Values estimated by a neural network for possibly hypothetical materials:

At the ML-r2SCAN+rVV10 level, MgAlSbSe in Pca2_1, No. 29 shows a hole effective mass mp* of 0.7 m_e.